Estimates, from a fitted model

As discussed, the ML-estimated band-gap energy of Li$_{0.5}$GeBi$_{0.02}$Pb$_{1.73}$S$_{4}$ is 1.91 electron-volts.